Machine-learning estimates, not calculations

Formula  Method  Remark  Interfacial work of separation [J/m^2]
Sr2Ta2O7(010) deposited on Rb3AuO(110)  ML-predicted r²SCAN+rVV10  -  0.53
TaSi2(0001) deposited on GaSe(0001) (P6_3/mmc)  ML-predicted r²SCAN+rVV10  this method failed a lab check: work of separation  0.55
P6/mmm ScB2(11-20) on Fm-3m RbF(100)  ML-predicted r²SCAN+rVV10  this method failed a lab check: work of separation  0.82
Al(111)/Cu2O(111) interface  ML-predicted r²SCAN+rVV10  this method failed a lab check: a work of adhesion's change between two substrates  2.04
Nb2Se(001) deposited on KAlF4(001)  ML-predicted r²SCAN+rVV10  this method failed a lab check: work of separation  0.17
Au(100) deposited on YSe(100)  ML-predicted r²SCAN+rVV10  -  2.34
Au(110) deposited on Sr2NI(0001)  ML-predicted r²SCAN+rVV10  this method failed a lab check: work of separation  0.4
ScSi(111) deposited on SrMg2As2(10-11)  ML-predicted r²SCAN+rVV10  this method failed a lab check: work of separation  0.99
HoTl(111) deposited on Li2AgSb(110)  ML-predicted r²SCAN+rVV10  this method failed a lab check: work of separation  1.38
Pm-3m TiTc(110) on P63/mmc AuSn(0001)  ML-predicted r²SCAN+rVV10  -  3.12
Pnma SrCaGe(100) on Immm CsS(010)  ML-predicted r²SCAN+rVV10  -  0.51
Nb5Ge3(110) deposited on GdAlO3(001)  ML-predicted r²SCAN+rVV10  this method failed a lab check: work of separation  1.81
TiTc(110) deposited on FeAl3Si2(110)  ML-predicted r²SCAN+rVV10  -  4
Nb6C5(021) deposited on IrO2(110)  ML-predicted r²SCAN+rVV10  -  3.66
ScS(100) deposited on NaCl(100)  ML-predicted r²SCAN+rVV10  this method failed a lab check: work of separation  0.2
hexagonal NbN(10-10) deposited on CoSi(110)  ML-predicted r²SCAN+rVV10  -  2.53